Estimated by a model fitted to DFT

Crystal & Theory & Remark & Work of separation W$_{sep}$ [J/m2] \\
\hline
cubic GeTe(110)/perovskite PrScO$_{3}$(001) & ML-predicted r²SCAN+rVV10 & - & 0.96 \\
rhombohedral Zr$_{3}$O(0001)/cubic RbAu(110) & ML-predicted r²SCAN+rVV10 & this method failed a lab check: work of separation & 1.77 \\
hexagonal WSe$_{2}$(0001)/rhombohedral KLaO$_{2}$(0001) & ML-predicted r²SCAN+rVV10 & - & 0.23 \\
hexagonal Cr$_{2}$AlC(0001)/cubic V$_{3}$Ge(100) & ML-predicted r²SCAN+rVV10 & - & 5.2 \\